Machine-learning estimates, not calculations

compound	space group	case	theory	result
monoclinic HfO2	P21/c	Cd on Hf's site next to N on O's site	estimated HSE	complex binding energy (Cd_Hf (q = 0) + N_O (q = +5) → (Cd_Hf-N_O) (q = +5), energy released on pairing) 1.95 eV
4H-SiC	-	beryllium at the carbon position neighboring arsenic at the silicon position	ML-HSE	complex binding energy (As_Si (q = +1) + Be_C (q = -1) → (As_Si-Be_C) (q = 0), energy released on pairing) 1.52 eV